Output of a DFT surrogate for real and hypothetical materials (not simulated directly):

ML-r2SCAN gives LiKO (Pnma) a Frohlich constant for electrons of 3.18.

ML-r²SCAN+rVV10 and r²SCAN gives Ba2GdInBiHSe6 (P1) a Frohlich constant for electrons of 1.99.

ML-r2SCAN predicts that ZnTlKF4 (I4mm) has a Frohlich constant for electrons of 5.5.

ML-r2SCAN gives AlAsTe (Pca21) a Frohlich constant for electrons of 0.243.

ML-r²SCAN+rVV10 and r²SCAN predicts that C7H2NBr2Cl (P21/m) has a Frohlich constant for electrons of 2.25.

ML-r2SCAN gives Al7GaN8 (Cm) a Frohlich constant for electrons of 0.69.

ML-r2SCAN predicts that LuSeS3F (P21/m) has a Frohlich constant for electrons of 1.64.

ML-r²SCAN+rVV10 and r²SCAN predicts that ZrPbTl2O4 (P-31m) has a Frohlich constant for electrons of 1.17.

ML-r²SCAN+rVV10 and r²SCAN predicts that GaHg2CuSe4 (I-42m) has a Frohlich constant for electrons of 0.147.

ML-r²SCAN+rVV10 and r²SCAN gives InBiSr2S5 (Cmc21) a Frohlich constant for electrons of 1.45.

ML-r2SCAN gives Al10Si2Ge3Te2Se3 (C2) a Frohlich constant for electrons of 0.322.

ML-r²SCAN+rVV10 and r²SCAN predicts that NaGaTe2 (I-42d) has a Frohlich constant for electrons of 0.78.

ML-r2SCAN gives BaZrTeO6 (P-31c) a Frohlich constant for electrons of 3.48.

ML-r²SCAN+rVV10 and r²SCAN gives Al2CdTe3Se (P1) a Frohlich constant for electrons of 0.44.

ML-r2SCAN predicts that KCuNi2(BO3)2F (P-31c) has a Frohlich constant for electrons of 6.6.

ML-r²SCAN+rVV10 and r²SCAN gives Tl4SiSe4 (C2/c) a Frohlich constant for electrons of 1.46.